Estimates, from a fitted model

Likewise, Zn0.76Mg0.24O possesses an ML-estimated electron affinity of 5.25 electron volts.